rhombohedral KBO$_{2}$ in R$\bar{3}$c, no. 167, temperature: 300 K / ML-r²SCAN / tunnelling percent of conductivity: 37
finnemanite (Pb$_{5}$As$_{3}$O$_{9}$Cl), temperature: 300 K / ML-r²SCAN / tunnelling percent of conductivity: 45
CV3O8 in P1, at 300 K / ML-r2SCAN+U / tunnelling percent of conductivity: 13
PbBi6Se10 in R-3m, at 300 K / ML-r2SCAN+rVV10 / tunnelling percent of conductivity: 17